Machine-learning estimates, not calculations

When Cmcm ZrSi(001) on I4/mmm ZrH2(101) is calculated with ML-r2SCAN+rVV10, the W_sep is 2.11 J/m^2.